# A fitted model's guesses

We ran ML-r²SCAN on Al1 Ga1 K4 Li2 P4 [No. 72] (temperature: 300) and found that its directionally averaged lattice thermal conductivity κl at 300 K for a monoisotopic composition (Peierls–Boltzmann equation, r2SCAN) is 2.3 W/m·K.
We ran ML-r²SCAN on N2 O1 Ta1 Y1 [No. 26] (at 300 K) and found that its lattice thermal conductivity without isotope scattering is 7 W/m·K.
We ran ML-r2SCAN+rVV10 on ordered CdTe0.75Se0.25 [No. 25] (at 300 K) and found that its lattice thermal conductivity without isotope scattering is 4 W/m·K.
When SrBiO3 [P21/c] is calculated with ML-r²SCAN, the directionally averaged lattice thermal conductivity κl at 300 K for a monoisotopic composition (Peierls–Boltzmann equation, r2SCAN) is 1.7 W/m·K.
When AgAlSO [I212121] is calculated with ML-r²SCAN, the directionally averaged lattice thermal conductivity κl at 300 K for a monoisotopic composition (Peierls–Boltzmann equation, r2SCAN) is 1.1 W/m·K.
We ran ML-r²SCAN on As4 Ba4 Ti1 [No. 137] and found that its directionally averaged lattice thermal conductivity κl at 300 K for a monoisotopic composition (Peierls–Boltzmann equation, r2SCAN) is 1.3 W/m·K.
We ran ML-r2SCAN+rVV10 on Hg2 Se4 Sn1 [No. 82] (temperature: 300) and found that its directionally averaged lattice thermal conductivity κl at 300 K for a monoisotopic composition (Peierls–Boltzmann equation, r2SCAN) is 1.0 W/m·K.
We ran ML-r²SCAN on Ag1 Ba4 Ca2 Nd1 O24 Zr8 [No. 6] and found that its directionally averaged lattice thermal conductivity κl at 300 K for a monoisotopic composition (Peierls–Boltzmann equation, r2SCAN) is 1.6 W/m·K.